triclinic K4PbS4 [#2] (at 300 K) was studied in ML-r²SCAN, where its monoisotopic lattice thermal conductivity equals 0.59 W m-1 K-1.
The (211) facet of cubic Ac2O3 [#220] was studied in ML-r²SCAN, where its ionization potential equals 3.95 eV.